bilayer PdAsS by ML-r²SCAN+rVV10 (remark: this method failed a lab check) → work of separation 0.458 J/m²
ScB$_{2}$/ZnO (000$\bar{1}$) contact by ML-r2SCAN meta-GGA → interface energy -3.85 J/m²
NaHgSI (Pmma), Na diffusing interstitially, ion charge: 1, path: the easiest by ML-r²SCAN+rVV10 on a learned potential's paths → migration barrier 0.17 eV
amorphous Hf$_{0.53}$Al$_{0.47}$O$_{1.16}$N$_{0.41}$ by ML-r²SCAN+rVV10 (remark: a learned potential made the glass) → formation energy -2.95 eV/atom
CuPdSe$_{3}$ (P2$_{1}$/m) by ML-r2SCAN meta-GGA → formation energy -0.22 eV per atom
solid solution of bismuth in titanium at a temperature of 600 K by ML-r2SCAN meta-GGA → free energy of segregation to grain boundaries -0.38 eV
hexagonal Nb$_{4}$AlC$_{3}$ (0001) contact on hexagonal InGaO$_{3}$ (0001) by ML-r²SCAN+rVV10 with HSE06 band edges (remark: this method failed a lab check) → electron barrier -0.19 eV
ZnInAlTe$_{3}$S (Pbcm) by ML-r²SCAN+rVV10 → formation energy -0.60 eV per atom
YHfCu$_{2}$Ga$_{2}$ (P$\bar{6}$m2) by ML-r2SCAN meta-GGA → estimated band gap 0.00 eV
Ca$_{3}$CuSi$_{3}$ (C2/m) by ML-r2SCAN meta-GGA → estimated band gap 0.00 eV
V$_{6}$Te$_{11}$ (P$\bar{1}$), neutral missing vanadium atom, at the V-rich extreme by ML-r²SCAN+U → formation energy 1.98 eV
Hf3Pt3As4 (I-43d), (321) surface, from the bulk band edges by ML-HSE06 hybrid DFT → ionization potential 5.21 eV
amorphous Si8Sb11Te44Se37 by ML-r²SCAN+rVV10 (remark: a learned potential made the glass) → density 5.00 g/cm³
Cu$_{2}$HgGa$_{2}$Se$_{5}$ (Cm) by ML-HSE06 hybrid DFT → estimated band gap 0.60 eV
Hf$_{24}$VGe$_{15}$ (P$\bar{4}$2m) by ML-r2SCAN meta-GGA → formation energy -0.69 eV per atom
C9H9N5O (P-1) by ML-r²SCAN+rVV10 → formation energy -0.04 eV per atom
AlRu3 (Pm-3m) by ML-r2SCAN meta-GGA → resistivity at 300 K 25.8 μΩ cm
Li$_{2}$Mn$_{4}$V$_{12}$O$_{11}$F$_{44}$ (P$\bar{3}$) by ML-r²SCAN+U+rVV10 → hole mass 20.3 m_e
Cs6CeY4NpBr12 (P-1) by ML-r²SCAN+rVV10 → estimated band gap 0.14 eV
HgCd$_{5}$S$_{6}$ (P31m) by ML-r²SCAN+rVV10 → formation energy -0.68 eV per atom
Sr$_{5}$Nb$_{2}$Ga$_{14}$Te$_{7}$O$_{52}$ (P$\bar{1}$) by ML-r²SCANh (remark: without LO-TO splitting) → highest zone-center phonon frequency 829 cm⁻¹
CoSi/CdS (0001) contact by ML-r2SCAN meta-GGA → interface energy 1.78 J/m²
NaSbO$_{3}$/LaAlO$_{3}$ heterostructure on a (001) Sr$_{0.5}$Pb$_{0.5}$Ti$_{0.75}$Ge$_{0.25}$O$_{3}$ substrate by an ML model of a dielectric-dependent hybrid + SOC (remark: this method failed a lab check) → hole barrier from the first layer into the second -0.83 eV
amorphous W$_{67}$H$_{14}$Si$_{13}$N$_{6}$ (mass density 2.335 g cm⁻³) by ML-r²SCAN+rVV10 (remark: a learned potential made the glass) → Young's modulus 247 GPa